Approximate values from a learned model for known or invented materials:

We ran ML-DFT-r2SCAN on Pt6C (space group C2/c) and found that its ħω_p is 5.12 eV. When V3Ir on Si(001), with segregated Sn is calculated with ML-r2SCAN with HSE06 band edges (remark: this method failed a lab check), the electron barrier height is 0.53 eV. We ran ML-DFT-r2SCAN on Pd and P on each other's sites in Ni8PdP2 (space group P-1) (charge: 0) and found that its total energy change on exchanging the positions of two nearby atoms is 1.39 eV. We ran ML-DFT-r2SCAN on a-La0.51Al0.19Ta0.17Si0.13O1.735 (remark: a learned potential made the glass) and found that its predicted band gap including tail states is 4.25 eV. When a CsZn(CrO4)2(0001) slab (space group P-3) (from the bulk band edges) is calculated with ML-DFT-HSE06, the VBM depth below vacuum is 7.06 eV. When a P monovacancy in TlPS (space group Pnma) is calculated with ML-DD-RSH-CAM (remark: further charges may be stable), the trap level Et − Ev (0/+1) is 0.51 eV. When a C14H8N2S2(010) slab (space group P21/c) is calculated with ML-r2SCAN+rVV10, the VBM depth below vacuum is 5.37 eV. When H2Pd9Rh4Au4 (space group Pm-3m) is calculated with ML-DFT-r2SCAN, the r2SCAN plasma frequency is 4.49 eV. When the barium peroxide (001)/sodium telluride (110) heterointerface is calculated with ML-r2SCAN+rVV10 with HSE06 band edges, the valence band offset of BaO2 with respect to Na2Te is -1.02 eV. We ran ML-DFT-r2SCAN on Ta2Mn3FeIr4Pt6 (space group P63/mmc) and found that its ΔHf is -0.59 eV atom⁻¹. We ran ML-DFT-r2SCAN on a-Hf0.56Ge0.31Ga0.13O1.935 (remark: a learned potential made the glass) and found that its static dielectric constant ε0 is 13.9. When a-As15Se52Te33 is calculated with ML-r2SCAN+rVV10 (remark: a learned potential made the glass), the E is 15.9 GPa. When amorphous Ge50Se33S17 is calculated with an ML model of a learned potential, the mass density ρm is 4.30 g/cm3. We ran ML-r2SCAN+rVV10 with HSE06 band edges on a LiTl(110) contact to lithium bromide (100) (remark: this method failed a lab check) and found that its electron barrier height is 2.33 eV. We ran ML-DFT-r2SCAN on YCuMo2O8 (space group P1) and found that its predicted electronic band gap is 0.91 eV. When Bi2MnSnO6 (space group F-43m) is calculated with ML-DFT-HSE06, the predicted electronic band gap is 2.89 eV. We ran ML-r2SCAN+U on Bi2NiZrO6 (space group P21/c) and found that its mh is 2.14 mₑ. When the Ga self-interstitial in ScGa2BiO6 (space group R-3) is calculated with ML-r2SCAN with HSE06 band edges (remark: further charges may be stable), the trap level Et − Ev (0/+1) is 3.24 eV. We ran ML-DFT-r2SCAN on Ca2BeSiF2 (space group P63/mmc) and found that its static dielectric constant is 15.9. We ran ML-DFT-r2SCAN on a neutral O vacancy in Cd3Al3Ge2TaO14 (space group P321) (O-rich) and found that its ΔEf is 3.91 eV. We ran ML-r2SCAN with HSE06 band edges on LaZn on a 6H-SiC(0001) substrate (remark: this method failed a lab check) and found that its electron barrier height is 0.98 eV. When Ti13Si2Sn3Pd8Au2 (space group Pmm2) is calculated with ML-DFT-r2SCAN, the predicted electronic band gap is 0.00 eV. When NaPaOTe2 (space group Cmcm) is calculated with ML-DFT-r2SCAN, the mh is 0.63 mₑ. We ran ML-DFT-r2SCAN on PtSn4 on a c-BN(001) substrate and found that its areal energy density of the interface is 4.66 J/m2. When Fe(NO3)F (space group Pna21) is calculated with ML-r2SCAN+U, the ΔHf is -1.13 eV atom⁻¹. We ran ML-r2SCANh on Pa12GaB3P24 (space group Cmc21) and found that its static dielectric constant is 29.7. When a neodymium monotelluride (100) contact to germanium monosulfide (100) is calculated with ML-r2SCAN+rVV10 with HSE06 band edges (remark: this method failed a lab check; 4f levels left out), the electron barrier height is 0.32 eV. When the ZrxTi1−xO2 (x = 0.9)/4H-SiC interface is calculated with ML-r2SCAN with hybrid band edges (remark: a learned potential made the glass; this method failed a lab check), the conduction band offset of Zr0.9Ti0.1O2 with respect to 4H-SiC is 0.15 eV. When a neutral Ga monovacancy in Li2IrGa (space group F-43m) (Ga-rich) is calculated with ML-DFT-PBEsol, the ΔEf is 2.62 eV. When MnGa3O6 (space group P1) is calculated with ML-DFT-r2SCAN, the ΔHf is -2.05 eV atom⁻¹. We ran ML-DFT-r2SCAN on TbVO4 (space group I41/amd) and found that its mh is 4.0 mₑ. We ran ML-DFT-r2SCAN on LaPt2Pd5 (space group I4/mmm) and found that its room-temperature resistivity is 20.7 micro-ohm cm.